# Neural-network predictions for real and hypothetical materials (not simulated directly)

Task: estimate the ML-r2SCAN result for a-Si0.75Sc0.14La0.11O1.875 (remark: a learned potential made the glass).
Answer: ΔEf -3.10 eV atom⁻¹

Task: estimate the ML-r2SCAN result for a-Si0.5Sr0.44Sc0.06O1.53 (remark: a learned potential made the glass).
Answer: ΔEf -3.19 eV atom⁻¹